Sr₃Zn₃In₂ [Cmcm, No. 63] was studied in ML-r2SCAN, where its bare plasma frequency ωpl equals 2.93 eV.

Within an ML model of a learned potential, amorphous Si38Al37Ta25 oxide is found to have a ρ of 3.73 g/cm³.